# Machine-learning estimates for known or invented materials

When Ru(0001) on BN(0001) (layered boron nitride structure) is calculated with ML-r²SCAN+rVV10 (remark: this method failed a lab check), the ideal work of separation is 0.66 J/m². We ran ML-r2SCAN meta-GGA on the B6Mn21Mo2(100) surface [Fm-3m, cubic] and found that its surface energy σ is 2.40 J/m². We ran ML-r²SCAN+rVV10 on double-layer TaIrTe4 (remark: this method failed a lab check) and found that its W_sep is 0.353 J/m². When Mg2SnSiN4 [I-42m] is calculated with ML-HSE06 hybrid DFT, the ε_inf is 4.76. We ran ML-BEEF-vdW, on RPBE's structures on the N3ScZr2(101) surface [Immm, orthorhombic] and found that its ΔE_ads of S* (DFT, BEEF-vdW) is -2.01 eV. We ran ML-r²SCAN+rVV10 on Pb3Se5 [C2/m, monoclinic] and found that its formation energy is -0.39 eV/atom. When the point defect N_S in CuGaMg2S4 [I-42m, tetragonal] is calculated with ML-HSE06 hybrid DFT (remark: further charges may be stable), the acceptor ionization energy (0/-1) is 1.03 eV. When the strontium gallate(331) surface [Fd-3m, cubic] (from the bulk band edges) is calculated with ML-HSE06 hybrid DFT, the valence band maximum below the vacuum level is 6.08 eV.